Neural-network predictions:

ML-r²SCAN+rVV10 gives amorphous Ni75Hf25 oxide (remark: a learned potential made the glass) a bond length (mean) of 2.089 Å.

ML-r²SCAN+rVV10 gives amorphous As47Te35Sn18 (remark: a learned potential made the glass) a bond length (mean) of 2.716 Å.

ML-r²SCAN+rVV10 predicts that amorphous germanium aluminum tantalum bismuth oxide (Al/(Ge+Al+Ta+Bi) = 0.26, Ta/(Ge+Al+Ta+Bi) = 0.12, Bi/(Ge+Al+Ta+Bi) = 0.05) (remark: a learned potential made the glass) has a bond length (mean) of 1.826 Å.

ML-r²SCAN+rVV10 gives amorphous In32Te27Ga41 (remark: a learned potential made the glass) a bond length (mean) of 2.748 Å.